Estimates for ideal, clean interfaces

Task: estimate the estimated r2SCAN+rVV10 result for LiPd(10-10) deposited on SrS(100) (remark: this method failed a lab check: work of separation).
Answer: work of separation W_sep 1.23 J/m2

Q: What does estimated r2SCAN+rVV10 give for tetragonal GeO2(110) deposited on Ag3AsSe3(11-20)?
A: The work of separation W_sep is 0.5 J/m2.

Task: estimate the estimated r2SCAN+rVV10 result for HfC(100) deposited on SiO2(100) [P4_12_12] (remark: this method failed a lab check: work of separation).
Answer: work of separation W_sep 2.11 J/m2

Q: What does estimated r2SCAN+rVV10 give for I4/mmm WSi2(110) on Fm-3m Co2MnAl(111)?
A: The work of separation W_sep is 4.36 J/m2.

Q: What does estimated r2SCAN+rVV10 give for Pd(110) deposited on Rh(110)?
A: The work of separation W_sep is 5.27 J/m2.

Task: estimate the estimated r2SCAN+rVV10 result for Al(111) deposited on SrF2(111) (remark: this method failed a lab check: work of separation).
Answer: work of separation W_sep 0.46 J/m2

Q: What does estimated r2SCAN+rVV10 give for LuRh2(110) deposited on Nb3Pt(110)?
A: The work of separation W_sep is 5.47 J/m2.

Task: estimate the estimated r2SCAN+rVV10 result for ZrW2(110) deposited on CuBr(100) (remark: this method failed a lab check: work of separation).
Answer: work of separation W_sep 2.34 J/m2

Task: estimate the estimated r2SCAN+rVV10 result for CuAu3(100) deposited on bcc W(110).
Answer: work of separation W_sep 4.07 J/m2

Q: What does estimated r2SCAN+rVV10 give for Pt(111) deposited on Sm2O2S(0001) (remark: this method failed a lab check: work of separation)?
A: The work of separation W_sep is 1.58 J/m2.

Task: estimate the estimated r2SCAN+rVV10 result for hexagonal CdSe(10-10) deposited on KI(100).
Answer: work of separation W_sep 0.25 J/m2

Q: What does estimated r2SCAN+rVV10 give for Bi2Ru2O7(111) deposited on Pb(111)?
A: The work of separation W_sep is 1.32 J/m2.

Q: What does estimated r2SCAN+rVV10 give for Pm-3m YPt3(110) on P4/nmm LaCuOS(001) (remark: this method failed a lab check: work of separation)?
A: The work of separation W_sep is 2.57 J/m2.

Task: estimate the estimated r2SCAN+rVV10 result for SrH2(001) deposited on CuSbS2(001).
Answer: work of separation W_sep 1.28 J/m2

Q: What does estimated r2SCAN+rVV10 give for δ-NbN(100) deposited on Pt(100)?
A: The work of separation W_sep is 3.82 J/m2.

Task: estimate the estimated r2SCAN+rVV10 result for Ni3P(110) deposited on SrCl2(110) (remark: this method failed a lab check: work of separation).
Answer: work of separation W_sep 0.55 J/m2

Task: estimate the estimated r2SCAN+rVV10 result for Ti5Si3(0001) deposited on NiSi2(111).
Answer: work of separation W_sep 3.22 J/m2

Q: What does estimated r2SCAN+rVV10 give for Fm-3m NdSb(100) on I41/amd Zr9S2(001)?
A: The work of separation W_sep is 1.91 J/m2.

Task: estimate the estimated r2SCAN+rVV10 result for NaBr(100) deposited on BaTe3(001).
Answer: work of separation W_sep 0.17 J/m2

Q: What does estimated r2SCAN+rVV10 give for Pt2Ge(10-11) deposited on Mo3Al2C(100)?
A: The work of separation W_sep is 3.82 J/m2.

Task: estimate the estimated r2SCAN+rVV10 result for Fm-3m Rh2P(111) on Pm-3m TbZn(111).
Answer: work of separation W_sep 3.23 J/m2

Q: What does estimated r2SCAN+rVV10 give for Ir(110) deposited on Fe3Si(100)?
A: The work of separation W_sep is 5.77 J/m2.

Q: What does estimated r2SCAN+rVV10 give for VNi3(001) deposited on Sr4As2O(001) (remark: this method failed a lab check: work of separation)?
A: The work of separation W_sep is 1.53 J/m2.

Q: What does estimated r2SCAN+rVV10 give for Mo2C(111) deposited on RbO(011) (remark: this method failed a lab check: work of separation)?
A: The work of separation W_sep is 0.99 J/m2.

Q: What does estimated r2SCAN+rVV10 give for Fm-3m Pb(110) on Fmmm Cs2P3(001) (remark: this method failed a lab check: work of separation)?
A: The work of separation W_sep is 0.28 J/m2.

Task: estimate the estimated r2SCAN+rVV10 result for P63/mmc Tb(0001) on Pm-3m NdCd(111).
Answer: work of separation W_sep 2.34 J/m2

Task: estimate the estimated r2SCAN+rVV10 result for TiRe(111) deposited on LaGa2(0001).
Answer: work of separation W_sep 4.77 J/m2

Q: What does estimated r2SCAN+rVV10 give for MgAg(100) deposited on Pr2O2S(01-11) (remark: this method failed a lab check: work of separation)?
A: The work of separation W_sep is 0.79 J/m2.

Task: estimate the estimated r2SCAN+rVV10 result for I4/mmm In(101) on Cmcm HfSi2(001).
Answer: work of separation W_sep 1.43 J/m2

Q: What does estimated r2SCAN+rVV10 give for PrH2(111) deposited on CuScS2(11-20) (remark: this method failed a lab check: work of separation)?
A: The work of separation W_sep is 1.21 J/m2.

Q: What does estimated r2SCAN+rVV10 give for I4/mcm Ta2Ni(110) on P63/mmc Re(0001)?
A: The work of separation W_sep is 5.66 J/m2.

Q: What does estimated r2SCAN+rVV10 give for Fm-3m ScN(100) on P21/c La2SiO5(010)?
A: The work of separation W_sep is 0.87 J/m2.